Approximate values from a learned model for known or invented materials (not first-principles results)

ML-r2SCAN and r2SCAN+rVV10 run on K24Se5S5O2 (P2_1/c) finished: electronic permittivity = 3.18
ML-r2SCAN run on BaPt (Fm-3m) finished: electronic permittivity = 11.6
ML-r2SCAN run on Mg6V11TcO36 (Cm) finished: electronic permittivity = 4.75
ML-r2SCAN run on Cs2Sr6ZrSnTe10 (P2/c) finished: electronic permittivity by r2SCAN = 6.38
ML-HSE06 run on huntite-type TmAl3(BO3)4 finished: electronic permittivity = 2.99
ML-r2SCAN run on Zn2Ge2Sb3As (C2) finished: electronic permittivity by r2SCAN = 17.6
ML-r2SCAN and r2SCAN+rVV10 run on Fr4SrCdTe4 (I222) finished: electronic permittivity = 4.20
ML-HSE06 run on PoTeSe (C2/c) finished: electronic permittivity = 24.3